Approximate values from a learned model for known or invented materials.

monoclinic In$_{2}$Te$_{2}$S (010) in Cc, no. 9 | ML-r2SCAN+rVV10 | ionization potential: 5.64 eV